Estimates, from a fitted model

ML-estimated ionization energy [eV]:
Al₁.₄In₀.₆O₃, 7.78
Cs3As2F9 [P-3m1], 7.36
InCl₂, 7.28
ZrS₀.₉₆Se₁.₀₄, 6.48
ZrS₁.₁₃Se₀.₈₇, 6.57
CH₅N₁.₉₇S₀.₀₃SnO₃, 6.96
CP₂SnH₅Br₃, 6.19
ScBaSeF, 3.08
BaCoSF0.95Cl0.05, 3.97
HfS0.46Se1.54, 6.38
IN, 6.35
TeF₂ [Pnma, #62], 7.09
Sn0.97Mn0.03O2 [Fm-3m], 8.44
Cs₃P₂Cl₉, 6.38
Mg₂SeTe [I4̄2d, #122], 6.66